None of the values below was calculated or measured; each is a machine-learned estimate of what the named method would yield. Some random noise has been added.

In the ML-estimated DFT (r2SCAN) description of the V(110)/PbF2(111) interface after the addition of 8.9 atoms/nm² of Mg (remark: not checked against measurements), the relaxed separation energy per unit area is 1.39 J m-2.
Note on Ni on Zr's site next to Ti on Zr's site in ZrSiO4 (I41/amd): binding energy for neutral defects (positive if bound) with ML-estimated hybrid DFT (HSE06) is 0.41 eV.
For the Bi-Cu pair (Bi_O–Cu_i) in rutile GeO2 (P42/mnm), the binding energy (positive if they attract) (between neutral defects) at the ML-estimated hybrid DFT (HSE06) level of theory is 1.61 eV.
What does ML-estimated r²SCAN+rVV10 give for the relaxed adhesion energy (work per area to split the interface, minimized over which surface keeps the impurity) of the Au(111)/Re-terminated ReB2(0001) stack with B at a dose of 2.0e14 cm^-2 between the layers (remark: this method has passed no lab check, and failed one on pairs that react)? about 3.13 J m-2.
Here the binding energy (positive if they attract) (between neutral defects) for Zr_Ge-P_Si in zinc-blende Si0.5Ge0.5 (an ordered alloy) is given by ML-estimated hybrid DFT (HSE06) as about 1.41 eV.
The work of separation after relaxation obtained with ML-estimated r²SCAN+rVV10 for the W(110)/Ni2Si(210) stack with 12.1 N atoms per square nanometre between the layers (remark: this method has passed no lab check, and failed one on pairs that react) is 2.6 J m-2.
In ML-estimated hybrid DFT (HSE06), the pair binding energy (positive = bound) for neutral defects associated with Mn on Hf's site next to interstitial W in HfSiO4 (I41/amd) is 9.4 eV.
In the ML-estimated DFT (r2SCAN) description of the Al(111)/Ti-terminated TiB2(0001) interface after the addition of 5.4 Cr atoms per square nanometre (remark: not checked against measurements), the separation energy per unit area (after relaxation, impurity kept on the side that minimizes the energy) is 4.2 J m-2.
With exchange and correlation described by ML-estimated hybrid DFT (HSE06), the stepwise interstitial binding energy for Mo at an interstitial site trapped by a vacancy whose nearest neighbours include two Al in Si (remark: all defects neutral) is 2.3 eV.
ML-estimated hybrid DFT (HSE06) | a pair made of nickel at the silicon position and the cobalt interstitial in 3C-silicon carbide (F4̄3m, #216) | association energy (neutral defects, positive = bound) | 2.68 eV
For an interstitial Co atom in the interfacial region of CoSi2/Ge(110) (remark: an idealized interface), the segregation energy (dopant energy at the best interface site minus that inside the semiconductor) at the ML-estimated DFT (r2SCAN) level of theory is -2.48 eV.
ML-estimated hybrid DFT (HSE06) | the Se3NV cluster in diamond-cubic Ge (Fd-3m) (remark: all defects neutral) | total vacancy-dopant binding energy | 8.7 eV
This section concerns H on Si's site next to interstitial Hf in zinc-blende SiGe (F-43m, an ordered alloy), whose pair binding energy (energy released on pairing) for neutral defects in ML-estimated hybrid DFT (HSE06) is 2.71 eV.
What does ML-estimated hybrid DFT (HSE06) give for the binding energy of the complex (neutral defects, positive if bound) of Y<sub>B</sub>-Ag<sub>i</sub> in hexagonal boron nitride? 2.2 eV.
The predicted pairing energy (neutral defects, positive = bound) for a complex of magnesium on a lattice site and sulfur on a lattice site (MgSi–SSi) in silicon-I, using ML-estimated hybrid DFT (HSE06), is about 2.9 eV.
We report the ML-estimated DFT (r2SCAN) best-site segregation energy for Pd at an interstitial site at the boundary between Si(100) and a film of NiZn (remark: an idealized interface) as -1.4 eV.
Here the relaxed work of separation (cost per unit area of detaching the film, with the impurity on the more favourable face) for a layer of Ga(010) on a substrate of VN(110) with 1.4e15 P atoms per square centimetre sandwiched between them (remark: this method has passed no lab check, and failed one on pairs that react) is given by ML-estimated r²SCAN+rVV10 as 0.9 J m-2.
The ML-estimated DFT (r2SCAN) data give the minimum segregation energy (interface minus semiconductor interior, at the most favourable site) for an extra C atom between lattice sites at the interface of Cd on Si(111) (remark: an idealized interface) as -0.6 eV.
